compound & symmetry & functional & hole polaron mass [m_e] \\
\hline
cubic RhSbTh & F-43m & ML-r²SCAN & 0.39 \\
orthorhombic Au$_{3}$Cu$_{4}$In$_{3}$S$_{14}$Zr$_{3}$ & Imma & ML-r²SCAN & 1.04 \\
trigonal Nd$_{2}$Se$_{2}$Te & P-3m1 & ML-r2SCAN+rVV10 and r2SCAN & 0.47 \\
rhombohedral RbScSe$_{2}$ & R-3m & ML-r²SCAN & 0.83 \\